Surrogate-model predictions

Calculations on tungsten replacing hafnium next to the vanadium interstitial in monoclinic hafnium(IV) oxide (#14) with ML-estimated HSE06 hybrid DFT yield a binding energy (positive if they attract) (between neutral defects) of 0.76 eV. With ML-predicted HSE06 hybrid DFT, we obtain for oxygen replacing carbon next to the nickel interstitial in beta-carborundum a binding energy (positive if they attract) (between neutral defects) of 1.05 eV.